According to ML-r2SCAN+rVV10, Ti2S (2L) (remark: this method failed a lab check) has an energy per unit area required to separate the layers of 0.462 J/m^2. At the ML-r2SCAN+rVV10 level, TaCoSe2 (2L) (remark: this method failed a lab check) shows an energy per unit area required to separate the layers of 0.360 J/m^2. According to ML-r2SCAN+rVV10, Hg3Al2O5Br2 (2L) (remark: this method failed a lab check) has an energy per unit area required to separate the layers of 0.338 J/m^2. At the ML-r2SCAN+rVV10 level, Ta2CS2 (2L) (remark: this method failed a lab check) shows an energy per unit area required to separate the layers of 0.385 J/m^2. According to ML-r2SCAN+rVV10, bilayer LaCl2 (remark: this method failed a lab check) has an energy per unit area required to separate the layers of 0.211 J/m^2. According to ML-r2SCAN+rVV10, ScTeBr (2L) (remark: this method failed a lab check) has an energy per unit area required to separate the layers of 0.221 J/m^2. According to ML-r2SCAN+rVV10, In3Se4 (2L) (remark: this method failed a lab check) has an energy per unit area required to separate the layers of 0.324 J/m^2. According to ML-r2SCAN+rVV10, CoCl2 (2L) (remark: this method failed a lab check) has an energy per unit area required to separate the layers of 0.207 J/m^2.